ML estimates (not simulated directly).

formula; method; result
Ir(111) on YTaO4(−111) (M′-fergusonite structure); ML-r2SCAN+rVV10 with HSE06 band edges; Ec − EF at the interface 2.41 eV
Hf2Ni/AlN(000-1) stack; ML-r²SCAN; interfacial energy γ 1.45 J m⁻²